Machine-learning estimates, not calculations

1. zirconium dioxide (ZrO₂) [P2₁/c], migration of the C interstitial, monoclinic, +2 charge state: estimated r2SCAN migration barrier 1.36 eV
2. hafnia (HfO₂) [P2₁/c], migration of the Pd interstitial, monoclinic, +2 charge state: ML-r2SCAN migration barrier 3.62 eV
3. CaF2 [Fm-3m], Si migration by the interstitial mechanism, fluorite-type, charge +2: ML-estimated r2SCAN migration barrier 1.43 eV
4. silicon carbide (SiC) [P6₃mc], diffusion of Si-site Ta via Si vacancies, 4H, neutral: ML-estimated HSE06 migration barrier 4.91 eV
5. aluminum arsenide (AlAs) [F-43m], diffusion of As-site F via As vacancies, zinc-blende, +3 charge state: ML-r2SCAN migration barrier 2.26 eV
6. InP [F-43m], Ag migration by the interstitial mechanism, zinc-blende, charge +2: surrogate r2SCAN migration barrier 0.67 eV
7. silicon (Si) [Fd-3m], diffusion of Si-site Mg via Si vacancies, diamond-cubic, +2 charge state: ML-estimated HSE06 migration barrier 1.62 eV